Surrogate-model predictions for possibly hypothetical materials (not calculations)

- Cu2 O5 Pt1 Sr1 (space group P4/mbm): ML-r2SCAN shifted to the HSE06 gap onset of direct absorption at 10 per μm 2.65 eV
- Sn6 Tm1 V6 (space group P6/mmm): ML-DFT (r2SCAN) transverse sound speed 3.25 km/s
- Al5 Co1 Pd4 (space group P4/mmm): ML-DFT (r2SCAN) volume 13.7 Å³/atom
- As1 Bi2 Ca2 Sc2 (space group I4/mmm): ML-r2SCAN+rVV10 width of hyperbolic range 0.000 eV
- Ag1 In1 O6 Si2 (space group C2/c): ML-DFT (r2SCAN) hole density of states mass 11.4 m_e
- C14H18N2O5Zn (space group C2/c): ML-r2SCAN+rVV10 bulk over shear modulus 2.48
- Au1 Hf2 Zn3 (space group Fmmm): ML-DFT (r2SCAN) resistivity times mean free path along worst axis 20.9 ×10⁻¹⁶ Ω m²
- LaPdAl4 (space group P63/mmc): ML-DFT (r2SCAN) longitudinal sound speed 5.60 km/s